ML-HSE06 with spin–orbit coupling gives In0.125Al0.875As/Hg0.0625Cd0.9375S on Ge(001) (remark: this method failed a lab check) an electron barrier from the first layer into the second of -0.96 eV.

ML-r2SCAN+rVV10 predicts that Cr(110) on V-ended V3Si(001) (A15 structure) (remark: this method failed a lab check) has a work of separation of 4.19 J/m².